Fm-3m ZrN(100) on P-3m1 CaMg2N2(0001) by ML-r2SCAN+rVV10 (remark: this method failed a lab check) -> work of separation per unit area 1.17 J/m2
tetragonal La3 Si2 Zn4 in I4mm, tetragonal, (105) slab by ML-RPBE -> RPBE adsorption energy of S -2.69 eV
Ac3Ni4TeO11 in Cmmm by ML-HSE06 hybrid DFT -> estimated electronic band gap 0.00 eV
Ta/6H-SiC(0001) interface by ML-r2SCAN meta-GGA -> interface energy 0.88 J/m2